None of the values below was calculated or measured; each is a machine-learned estimate of what the named method would yield. Some random noise has been added.

For a layer of Zn (0001) on a substrate of orthorhombic perovskite-type LaScO3 (100) with S at 0.41 monolayer coverage sandwiched between them (remark: not checked against measurements), we find the surrogate r²SCAN relaxed work of separation (cost per unit area of detaching the film, with the impurity on the more favourable face) to be about 0.9 J m-2.
For an interstitial Au atom bound to the SbV complex in Ge, the surrogate HSE06 attachment energy (one extra neutral interstitial joining a neutral cluster, positive if bound) is 4.09 eV.
Surrogate r²SCAN+rVV10 puts the work of separation (relaxed, with the impurity staying on whichever surface gives the lower energy) for Sn (100) on lithium niobate-type LiTaO3 (11-20) with a sheet density of 2.5e14 O atoms per cm² trapped beneath the film (remark: this method failed a lab check: a work of adhesion's change between two substrates) at about 1.0 J m-2.
If surrogate r²SCAN is used for an overlayer of Os (0001) on wurtzite-type BeO (11-20) with S at a dose of 1.4e15 cm^-2 at the buried interface (remark: not checked against measurements), the resulting relaxed adhesion energy (work per area to split the interface, minimized over which surface keeps the impurity) is 0.2 J m-2.
The surrogate HSE06 value of the binding energy (positive if they attract) (between neutral defects) for a pair made of N replacing O and As replacing O (N<sub>O</sub>–As<sub>O</sub>) in baddeleyite (ZrO<sub>2</sub>) is 0.1 eV.
For an overlayer of Sb (0001) on B-terminated aluminium diboride-type HfB2 (0001) with N impurities at 9.8e14 cm⁻² at the buried interface (remark: not checked against measurements), the relaxed work of separation expected from surrogate r²SCAN is 0.0 J m-2.
